Values estimated by a neural network:

## Ag2MgSnO4 in P2/m, monoclinic
ML-r2SCAN shifted to the HSE06 gap results
n(589 nm): 2.23

## Sr3SO6 in Fm-3m
ML-r2SCAN + spin-orbit coupling results
spin-splitting parameter α of the conduction band: 0.0000 eV Å

## BiPdTaO5 (010) surface in P-1, triclinic
ML-r2SCAN+U results
predicted surface gap: 0.94 eV

## YMg2Rh in Cmcm, orthorhombic
ML-r2SCAN results
predicted fundamental gap including spin–orbit effects: 0.00 eV